Output of a DFT surrogate for materials that may not exist (not first-principles results).

| Formula | Symmetry | Case | Functional | Remark | Result |
|---|---|---|---|---|---|
| SrSnAs | P4/nmm | - | ML-r²SCAN+rVV10 | - | interband ε2 (1.5 eV) 8.7 |
| Y₇Co₂Se₂ | Imm2 | - | ML-r2SCAN | - | least unscreened plasma energy over polarisations 0.75 eV |
| Ta3Pt | Pm-3n | - | ML-r2SCAN | probably metallic, and in good metals electrons carry most of the heat | minimum lattice thermal conductivity 0.799 W/(m K) |
| Li₂PbNiO₄ | Imma | - | ML-r²SCAN+U | - | distance to the next conduction band of its spin 1.35 eV |
| Ca2AgAu3Ge4 | P-4m2 | - | ML-r2SCAN | - | rms Fermi velocity 7.56 ×10⁵ m/s |
| MnAlZrO5 | P-1 | at 300 K | ML-r²SCAN+U | - | isochoric heat capacity 2.79 MJ/(m³ K) |
| C₅H₆BiCl₄As | Cc | - | ML-HSE06 | - | refractive index 1.83 |
| NiAuAg₂ | P-3m1 | - | ML-r2SCAN | - | reflectance (650 nm) 66.3 % |
| Ba₂Ga₂Al | C2/m | - | ML-r2SCAN | - | interband ε2 (2 eV) 16.3 |
| CaGa₂SiN₄ | I-42m | - | ML-r2SCAN | - | Young's modulus 203 GPa |
| anti-cotunnite magnesium stannide | - | - | ML-r2SCAN | - | reflectance (633 nm) 61.1 % |
| RbHgF₃(100) [Pm-3m] with a PtTe₂(0001) [P-3m1] overlayer | - | - | ML-r²SCAN+rVV10 | - | interface dipole -0.99 eV |
| DyInNi₄ | F-43m | - | ML-r2SCAN | 4f moments left out | magnetisation 0.044 T |
| La₂Te₂PSe₂ | Pmmn | - | ML-r²SCAN+rVV10 | probably metallic, and in good metals electrons carry most of the heat | minimum lattice thermal conductivity 0.497 W/(m K) |
| LiCdP | P4/nmm | - | ML-r²SCAN+rVV10 | - | distance to the next valence band 0.001 eV |
| Sr₃Ni₃(PO₄)₄ | C2/c | - | ML-r2SCAN | - | distance to the next conduction band of its spin 0.01 eV |
| IrCoGe | Pnma | - | ML-r2SCAN | - | lowest plasmon 22.2 eV |
| CdAl₄O₇ | C2/c | - | ML-r²SCAN shifted to the HSE06 gap | - | refractive index at 589 nm 1.68 |
| Ta₂Sn₃Ir | R-3m | - | ML-r2SCAN | - | elastic constant (C12) 99 GPa |
| K₃Sb(0001) [P6₃/mmc] with an Al₂O₃(0001) [R-3c] overlayer | - | - | ML-r²SCAN+rVV10 | - | interface dipole 1.42 eV |
| BaRh₂Mn₂ | I4/mmm | - | ML-PBEsol | - | Young's modulus 83 GPa |
| Sb₂Te₃(0001) [R-3m] with a Si₂N₂O(110) [Cmc2₁] overlayer | - | - | ML-r²SCAN+rVV10 | - | shortest distance across 2.57 Å |
| Cs7SiAs7S15 | P1 | - | ML-r²SCAN+rVV10 and r²SCAN | - | hole polaron mass 7.1 m_e |
| silver gallium oxide (AgGaO₂) | P6₃/mmc | - | ML-r2SCAN | - | distance to the next conduction band 2.55 eV |
| CrNbS₅ | P2₁/m | - | ML-r²SCAN+rVV10 | - | spin polarisation of current 17 % |
| PtAuF6 | C222 | - | ML-r2SCAN | - | Debye temperature of the mean phonon frequency 530 K |
| La₃₂Al₂GaSn₄Ir | R3m | - | ML-r2SCAN | - | volume 33.8 Å³ per atom |
| Ni2TiAg | Pmmn | - | ML-r2SCAN | - | mean interband ε2 from 800 to 2500 nm 34.0 |
| Fr2KMg2F7 | I4/mmm | - | ML-r²SCAN shifted to the HSE06 gap | - | birefringence at 589 nm 0.0024 |
| Ba₄Al₃Sn | Pmm2 | - | ML-r2SCAN | - | Young's modulus 35.1 GPa |
| Li4Mg15Nb15Si5 | P4mm | - | ML-r2SCAN | - | interband ε2 (1.5 eV) 29.4 |
| LiMo₂N₃ | P6₃/mmc | - | ML-r2SCAN | - | cohesive energy 5.27 eV/atom |